Estimated by a model fitted to DFT

The Br_N–Ag_Si complex in β-Si₃N₄ was studied in surrogate HSE06 (remark: shallow levels aren't counted), where its transition level below conduction band (0/-1) equals 3.2 eV.